{"compound": "Mg3Zn3Sn2Pd2Au2", "space_group": "Pm", "method": "ML-r2SCAN", "intraband plasma frequency [eV]": 5.9}
{"compound": "berlinite-structured AlPO4(10−12) covered by Sc(0001)", "method": "ML-r²SCAN+rVV10 with HSE06 band edges", "n-type barrier height [eV]": 2.3}
{"compound": "a-Ga7Ge5Se88 (at.%)", "method": "ML-r²SCAN+D3", "remark": "a learned potential made the glass", "predicted band gap E_g excluding band-tail states [eV]": 1.5}
{"compound": "amorphous Ni40Fe40Zn6B14 alloy (at.%)", "method": "ML-r2SCAN", "remark": "a learned potential made the glass; the modulus is about 15% above a fully relaxed glass's", "Young's modulus (Y) [GPa]": 138}
{"compound": "LuAs2Se5S2", "space_group": "P2_1, monoclinic", "method": "ML-r2SCAN", "modulus of rigidity (G) [GPa]": 7}
{"compound": "Rh8Co2AlZr8La2", "space_group": "R-3, rhombohedral", "method": "ML-r2SCAN", "predicted energy gap [eV]": 0.0}
{"compound": "MgGaPdPt2", "space_group": "I4/mmm", "system": "Mg and Ga on each other's sites, charge: 0", "method": "ML-r²SCAN+rVV10", "formation energy of a pair of neighbouring anti-site defects [eV]": 0.3}
{"compound": "RbSmSe2(0001)/SrZnO2(101) interface", "method": "ML-r²SCAN+rVV10", "remark": "this method failed a lab check", "work of separation [J/m²]": 0.6}
{"compound": "BiAgS2", "space_group": "P-4m2, tetragonal", "method": "ML-r2SCAN", "remark": "without LO-TO splitting", "top zone-centre optical mode [cm⁻¹]": 262}
{"compound": "Al2Ge2O7", "space_group": "P21/c", "method": "ML-HSE06", "ε_∞": 2.9}
{"compound": "Ga2CuPr", "space_group": "Cmmm, orthorhombic", "method": "ML-r2SCAN", "incompressibility [GPa]": 87}
{"compound": "Rb5AtF4", "space_group": "C2/m", "method": "ML-HSE06", "predicted energy gap [eV]": 3.6}
{"compound": "Nb2SrO5(103) surface", "space_group": "I4/mmm, tetragonal", "method": "ML-r2SCAN", "γ_surf [J/m²]": 1.1}
{"compound": "a-B2O3–SiO2–SrO (52.7 mol% B2O3, 39.7 mol% SiO2, 7.6 mol% SrO)", "method": "ML-r²SCAN+rVV10", "remark": "a learned potential made the glass", "energy of formation [eV atom⁻¹]": -2.7}
{"compound": "MoW3La4O14", "space_group": "C2/m, monoclinic", "method": "ML-r²SCAN+U", "hole effective mass m_h* [m₀]": 4}
{"compound": "Si0.125Ge0.875–Si0.1875Ge0.8125 heterointerface (substrate: Ge(110))", "method": "ML-HSE06 + SOC", "remark": "this method failed a lab check", "conduction band discontinuity ΔE_c (positive if higher in the second layer) [eV]": 0.0}
{"compound": "Cu3AgI4(001) surface", "space_group": "Pmn2_1, orthorhombic", "method": "ML-r²SCAN+rVV10", "ionization potential [eV]": 5.2}
{"compound": "NbIr3 contact on InP(100)", "method": "ML-r2SCAN", "areal energy density of the interface [J/m²]": 0.9}
{"compound": "AlIn2LaS6(100) surface", "space_group": "C2/c, monoclinic", "system": "from the bulk band edges", "method": "ML-r2SCAN", "ionization potential [eV]": 6.6}
{"compound": "amorphous La60Ge20Hf20 oxide", "method": "ML-r²SCAN with HSE06's shift", "remark": "a learned potential made the glass; this method failed a lab check", "predicted optical band gap E_g from the Tauc plot [eV]": 5.3}
{"compound": "P63mc CdS(11-20) on R-3m UO2F2(0001)", "method": "ML-r²SCAN+rVV10 with HSE06 band edges", "valence band discontinuity ΔE_v (positive if higher in the film) [eV]": 2.7}
{"compound": "PdTe contact on α-Ga2O3(0001)", "method": "ML-r2SCAN", "areal energy density of the interface [J/m²]": 1.3}
{"compound": "C6H18F2N2Te2Zn", "space_group": "P2_1, monoclinic", "method": "ML-r²SCAN+rVV10", "electron effective mass m* [m₀]": 2.0}
{"compound": "InP–In0.0625Ga0.9375As0.4375Sb0.5625 heterointerface (substrate: In0.375Ga0.625As(001))", "method": "ML-HSE06 + SOC", "remark": "this method failed a lab check", "valence band discontinuity ΔE_v (positive if higher in the first layer) [eV]": -0.9}